Estimates, from a fitted model

By comparison, the ML-estimated fundamental gap of Bi2Te2.5Se0.5 is 0.33 electronvolts.

By comparison, the ML-estimated fundamental gap of BaKI3 is 4.7 electronvolts.